Estimated by a model fitted to DFT

crystal & space group & system & functional & hopping barrier for long-range diffusion [eV] \\
\hline
SiC & P63mc & vacancy-mediated barium diffusion, 4H, on C's site, paired with a vacancy of C, charge -2 & ML-HSE06 & 4.37 \\